Surrogate-model predictions

formula, theory, remark, result
Cr3C (010) (Pnma)/Mo (110) (Im-3m), surrogate r²SCAN+rVV10, -, work of separation per unit area 5.91 J/m^2
Nb (110) (Im-3m)/SnF3 (111) (Fm-3m), surrogate r²SCAN+rVV10, this method failed a lab check: work of separation, work of separation per unit area 1.7 J/m^2
Nb2C (01−11) covered by K (110), surrogate r²SCAN+rVV10, "this method has passed no lab check, and failed one on pairs that react", interface separation energy 0.9 J/m^2
LaCuO3 (10-14) (R-3c)/YIr2 (110) (Fd-3m), surrogate r²SCAN+rVV10, -, work of separation per unit area 4.08 J/m^2
LaOBr (001) (P4/nmm)/KErTe2 (11-20) (R-3m), surrogate r²SCAN+rVV10, -, work of separation per unit area 0.26 J/m^2
NbN (10-11) (P-6m2)/Si (111) (Fd-3m), surrogate r²SCAN+rVV10, this method failed a lab check: work of separation, work of separation per unit area 2.99 J/m^2
Fm-3m Al(111) on Fd-3m ZnGa2O4(111), surrogate r²SCAN+rVV10, this method failed a lab check: work of separation, work of separation per unit area 2.69 J/m^2
B-terminated YB2 (0001) covered by Ca (001), surrogate r²SCAN+rVV10, "this method has passed no lab check, and failed one on pairs that react", interface separation energy 3.66 J/m^2
Ti-terminated Ti3AlC2 (0001) covered by Rh (111), surrogate r²SCAN+rVV10, "this method has passed no lab check, and failed one on pairs that react", interface separation energy 5.96 J/m^2
Fm-3m InTe(100) on I4/m Ta4N5(001), surrogate r²SCAN+rVV10, -, work of separation per unit area 1.36 J/m^2
Cu2GeS3 (010) (Cc)/LaOS (111) (Cmce), surrogate r²SCAN+rVV10, -, work of separation per unit area 0.58 J/m^2
Mg2SiO4 (100) (Pnma)/In4Sn3O12 (001) (P-1), surrogate r²SCAN+rVV10, -, work of separation per unit area 1.69 J/m^2
Fe3Al2Si4 (001) (Cmcm)/Er (0001) (P63/mmc), surrogate r²SCAN+rVV10, -, work of separation per unit area 3.82 J/m^2
Zr3Te (100) (I-4)/Li (110) (Im-3m), surrogate r²SCAN+rVV10, -, work of separation per unit area 1.5 J/m^2
LaRh2 (111) (Fd-3m)/CaSnO3 (0001) (R-3), surrogate r²SCAN+rVV10, this method failed a lab check: work of separation, work of separation per unit area 1.87 J/m^2
Nb3Sn (110) (Pm-3n)/Li (100) (Im-3m), surrogate r²SCAN+rVV10, -, work of separation per unit area 2.03 J/m^2
Ir (110) (Fm-3m)/Sr2NI (11-20) (R-3m), surrogate r²SCAN+rVV10, this method failed a lab check: work of separation, work of separation per unit area 2.02 J/m^2
I4/mmm TiH2(101) on P42/nmc HfO2(101), surrogate r²SCAN+rVV10, this method failed a lab check: work of separation, work of separation per unit area 1.06 J/m^2
TmTl (110) (Pm-3m)/Ni2Ge (001) (Pnma), surrogate r²SCAN+rVV10, -, work of separation per unit area 3.49 J/m^2
Cu2GeS3 (010) (Cc)/Ba2TiO4 (10-1) (P21/c), surrogate r²SCAN+rVV10, -, work of separation per unit area 1.24 J/m^2
Nb6C5 (021) (C2/m)/TaNi3 (100) (Pmmn), surrogate r²SCAN+rVV10, -, work of separation per unit area 3.69 J/m^2
Pm-3m ErMg(100) on I4/mcm Nb5Si3(110), surrogate r²SCAN+rVV10, -, work of separation per unit area 3.14 J/m^2
Nb (110) (Im-3m)/InP (110) (F-43m), surrogate r²SCAN+rVV10, this method failed a lab check: work of separation, work of separation per unit area 2.79 J/m^2
RhTe (10-10) (P63/mmc)/Sr3GeO (100) (Pnma), surrogate r²SCAN+rVV10, this method failed a lab check: work of separation, work of separation per unit area 1.3 J/m^2